Rough figures, taken from calculations and perturbed at random

| compound | symmetry | case | method | remark | result |
|---|---|---|---|---|---|
| sinoite (Si2N2O) | - | missing O atom beside B replacing a Si atom | approximate HSE06 | - | binding energy associated with B_Si(-1) + v_O(0) → B_Si–v_O(-1) 0 eV |
| monoclinic ZrO2 | - | one C atom in place of a host O atom as a nearest neighbour of the Ca-on-Zr substitution | approximate HSE06 | the host may rearrange around C_O–Ca_Zr(+1) | binding energy for C_O(+3) + Ca_Zr(-2) → C_O–Ca_Zr(+1) 1.78 eV |
| 2H-WSe2 | - | complex of N on the Se site and substitutional N on the Se sublattice | approximate HSE06 | - | neutral-state association energy -0.03 eV |
| wurtzite ZnO | - | F on O's site next to a vacancy of O | approximate HSE06 | - | thermodynamic +3/+1 level above the valence band 0.81 eV |
| SrTiO3 | I4/mcm | +2 state of Ag atom at an interstitial site, tetragonal, unpaired electrons: 1 | approximate HSE06 | - | migration energy (in all three dimensions) 2.27 eV |
| baddeleyite-type HfO2 | - | nearest-neighbor pair of an extra, interstitial Cu atom and Mg replacing a Hf atom | approximate HSE06 | - | E(+2/+1) − E_VBM 0.42 eV |
| wurtzite AlN | - | substitutional Y on the Al sublattice | approximate HSE06 | at or just beyond a band edge in HSE06 | transition level above valence band (0/-1) 5.45 eV |
| CuAu-I ordered InGaAs2 | P-4m2 | Te on As's site next to a vacancy of Ga, an ordered alloy | approximate HSE06 | v_Ga can rearrange into a lower defect | binding energy (positive if they attract) (Te_As(+1) + v_Ga(-2) → Te_As–v_Ga(-1)) 1.23 eV |
| crystalline InGaZnO4, with Ga and Zn ordered in rows | - | N on O's site next to N on O's site | approximate HSE06 | N_O–N_O(+3) may not be converged | (+3/+2) level measured from the valence band maximum 1.81 eV |
| zinc-blende GaAs | F-43m | Mg_Ga-V_As pair | approximate HSE06 | v_As can rearrange into a lower defect | binding energy for all-neutral constituents 2.19 eV |
| zircon, ZrSiO4 | - | N on O's site next to Y on Zr's site | approximate HSE06 | - | energy lowering upon pairing, N_O(0) + Y_Zr(-1) → N_O–Y_Zr(-1) 0.29 eV |
| α-quartz SiO2 | - | Cu atom at an interstitial site beside Mg on the Si site | approximate HSE06 | the host may rearrange around Mg_Si–Cu_i(-3); Mg_Si–Cu_i(-3) may not be converged; Mg_Si–Cu_i can rearrange into a lower defect; the host may rearrange around Cu_i(-1) | binding energy of the complex formed via Mg_Si(-2) + Cu_i(-1) → Mg_Si–Cu_i(-3) -0.66 eV |
| silicon | - | S on Si's site next to interstitial Ni | approximate HSE06 | - | binding energy of the pair in charge state +1 0.07 eV |
| zircon-type HfSiO4 | - | interstitial H atom in the first coordination shell of Al on the Si sublattice | approximate HSE06 | - | ε(0/-2) measured down from the conduction band edge 1.99 eV |
| diamond | - | Ge on C's site next to Mg on C's site | approximate HSE06 | - | binding energy (positive if they attract) (Ge_C(0) + Mg_C(-1) → Ge_C–Mg_C(-1)) 0.17 eV |
| h-BN | P63/mmc | vacancy on the N site beside Be at a B site | approximate HSE06 | - | location of ε(+2/0) above the valence band edge 0.41 eV |
| sapphire (Al2O3) | - | Ga on Al's site next to Y on Al's site | approximate HSE06 | - | charge-neutral pair binding energy -0.28 eV |
| bixbyite In2O3 | - | single In vacancy and Zn substituting for In side by side | approximate HSE06 | the host may rearrange around Zn_In–v_In(+2); the host may rearrange around Zn_In(+1); the host may rearrange around v_In(+1) | energy lowering upon pairing, Zn_In(+1) + v_In(+1) → Zn_In–v_In(+2) 1.1 eV |
| β-Ga2O3 | C2/m | nearest-neighbor pair of substitutional magnesium on the gallium sublattice and indium on the gallium site | approximate HSE06 | - | complex binding energy with E_F at mid-gap 0.13 eV |
| 3C-SiC | F-43m | Al_Si-B_C complex | approximate HSE06 | - | complex binding energy for total charge -1 -0.09 eV |
| Hf0.5Zr0.5O2 in hafnia's polar orthorhombic form, with Hf and Zr in alternate (001) planes | - | C in place of one O atom | approximate HSE06 | - | ε(+2/-2) − E_V 3.12 eV |
| wurtzite GaN | - | As on N's site next to Fe on Ga's site | approximate HSE06 | - | binding energy (positive if they attract) (As_N(0) + Fe_Ga(0) → As_N–Fe_Ga(0)) 0.15 eV |
| cubic Y2O3 | Ia-3 | O monovacancy paired with a vacant O site at nearest-neighbour distance | approximate HSE06 | - | +1/0 level relative to the VBM 4.98 eV |
| CdTe | F-43m | +2 state of Ge on interstitial sites, zinc-blende | approximate r2SCAN | - | energy barrier for diffusion (excluding formation) (in all three dimensions) 0.51 eV |